CoSi(100)/Co2B(110) stack / ML-r2SCAN+rVV10 (remark: this method failed a lab check) / work of separation per unit area 4.54 J/m²
I4/mmm In(101) on Pnma LaAsTe(101) / ML-r2SCAN+rVV10 (remark: this method failed a lab check) / work of separation per unit area 0.69 J/m²